Rough figures, taken from calculations and perturbed at random

approximate HSE06 run on polar orthorhombic HfO2, F on O's site next to interstitial O (remark: the host may rearrange around F_O–O_i(-3)) finished: binding energy (positive if they attract) (F_O(-1) + O_i(-2) → F_O–O_i(-3)) = 1.31 eV